Surrogate-model predictions

compound & method & remark & work of separation [J/m^2] \\
\hline
cubic Mo$_3$Ge(100) on cubic NbIr$_3$(100) & surrogate r²SCAN+rVV10 & - & 4.7 \\
Ce(111)/Al-terminated Ti$_2$AlN(0001) interface & surrogate r²SCAN+rVV10 & this method has passed no lab check, and failed one on pairs that react & 2.53 \\
P4/nmm WO3(001) on Pm-3m SrZrO3(100) & surrogate r²SCAN+rVV10 & - & 0.5 \\
cubic Cu(100) on hexagonal GaN(10$\bar{1}$0) & surrogate r²SCAN+rVV10 & this method failed a lab check: work of separation & 2.08 \\
La(001)/Mo-terminated Mo$_3$Si(001) interface & surrogate r²SCAN+rVV10 & this method has passed no lab check, and failed one on pairs that react & 2.97 \\
P4/mbm Nb3B2(100) on P-3m1 CaCd2Sb2(10-11) & surrogate r²SCAN+rVV10 & this method failed a lab check: work of separation & 2.01 \\
Ta(110)/V$_2$C(110) interface & surrogate r²SCAN+rVV10 & this method has passed no lab check, and failed one on pairs that react & 4.71 \\
cubic FeRh(100) on tetragonal IrO$_2$(110) & surrogate r²SCAN+rVV10 & - & 4.52 \\
Pm-3m SrTl(111) on Fm-3m ScSb(100) & surrogate r²SCAN+rVV10 & - & 1.07 \\
Ba(110) on MoSi2(110) (molybdenum disilicide structure) & surrogate r²SCAN+rVV10 & this method has passed no lab check, and failed one on pairs that react & 1.85 \\
tetragonal AgInS$_2$(101) on cubic BaSnO$_3$(110) & surrogate r²SCAN+rVV10 & - & 1.03 \\
hexagonal AlN(0001)A on cubic SrMnO$_3$(110) & surrogate r²SCAN+rVV10 & - & 3.27 \\
rhombohedral NiS(10$\bar{1}$1) on tetragonal ZrH$_2$(112) & surrogate r²SCAN+rVV10 & - & 2.53 \\
cubic Cu$_3$NbS$_4$(110) on hexagonal NaO(10$\bar{1}$0) & surrogate r²SCAN+rVV10 & - & 0.9 \\
Cu(001)/LaGaO$_3$(100) interface & surrogate r²SCAN+rVV10 & this method failed a lab check: a work of adhesion's change between two substrates & 1.26 \\
Pm-3m ScAl3(110) on P3221 SiO2(01-11) & surrogate r²SCAN+rVV10 & this method failed a lab check: work of separation & 2.12 \\
orthorhombic SrSn(111) on tetragonal V$_3$S(110) & surrogate r²SCAN+rVV10 & - & 1.46 \\
orthorhombic Nb$_2$B$_3$(010) on tetragonal Ta$_3$B$_2$(100) & surrogate r²SCAN+rVV10 & - & 5.41 \\
Pnnm InS(010) on P42/mnm FeF2(101) & surrogate r²SCAN+rVV10 & - & 1 \\
cubic PtAs$_2$(100) on cubic SrTiO$_3$(100) & surrogate r²SCAN+rVV10 & - & 0.74 \\
cubic ZnS(100) on cubic GaP(100) & surrogate r²SCAN+rVV10 & - & 2.5 \\
cubic LaRh$_2$(111) on trigonal ZrTe$_2$(0001) & surrogate r²SCAN+rVV10 & - & 1.57 \\
tetragonal MoSi$_2$(001) on tetragonal PbF$_4$(001) & surrogate r²SCAN+rVV10 & this method failed a lab check: work of separation & 3.38 \\
cubic PrPt$_2$(110) on monoclinic Al$_2$O$_3$(100) & surrogate r²SCAN+rVV10 & this method failed a lab check: work of separation & 0.85 \\